Output of a DFT surrogate for known or invented materials (not first-principles results)

formula	symmetry	functional	remark	result
Ca$_{2}$LaMoO$_{5}$N	Cmc2$_{1}$, orthorhombic	ML-HSE06 hybrid DFT	-	ε$_{∞}$ 3.59
CuAuAl$_{2}$S$_{4}$ (101) surface	I$\bar{4}$2m, tetragonal	ML-r2SCAN meta-GGA	-	surface energy 0.44 J/m²
monolayer WSSe (S side down) on Al(110)	-	ML-r2SCAN+rVV10	-	unrelaxed work of separation W$_{sep}$ 0.59 J/m²
Cs$_{5}$K$_{4}$Rb$_{3}$Bi$_{3}$Sb	P$\bar{1}$, triclinic	ML-HSE06 hybrid DFT	-	estimated bandgap energy 0.63 eV
film of tetragonal Ni$_{3}$P (110) on orthorhombic ZrGe$_{2}$ (001)	-	ML-r2SCAN+rVV10	this method failed a lab check	interfacial work of separation 2.46 J/m²
Sr5Sb2O2	Ima2	ML-HSE06 with spin-orbit coupling where it matters, over all directions	-	electron effective mass 0.38 m0
amorphous 50ZnO·27WO$_{3}$·23SiO$_{2}$	-	ML-r2SCAN+rVV10	a learned potential made the glass	density ρ 5.08 g/cm3
MgGa$_{5}$I$_{4}$Cl$_{9}$	P2$_{1}$, monoclinic	ML-HSE06 hybrid DFT	-	estimated bandgap energy 3.94 eV
GaAs$_{0.75}$P$_{0.25}$/InAs heterojunction, strained to In$_{0.0625}$Al$_{0.9375}$P (001)	-	ML-HSE06 with spin–orbit coupling	this method failed a lab check	valence band offset (GaAs$_{0.75}$P$_{0.25}$ relative to InAs) -0.52 eV
RbNaLu$_{2}$O$_{4}$	P$\bar{6}$m2, hexagonal	ML-r2SCAN meta-GGA	-	estimated bandgap energy 4.13 eV
RaLuAsO$_{4}$	I4mm, tetragonal	ML-r2SCAN+U	without LO-TO splitting	highest phonon wavenumber at q = 0 (without LO–TO splitting) 726 cm^-1
WO$_{2}$Cl$_{2}$	Pmc2$_{1}$, orthorhombic	ML-HSE06 hybrid DFT	-	estimated bandgap energy 3.23 eV